Neural-network predictions for materials that may not exist

Formula & Theory & Energy per unit interface area [J/m^2] \\
\hline
Si (110)–HfN interface, with interfacial Hf & ML-r²SCAN & 0.85 \\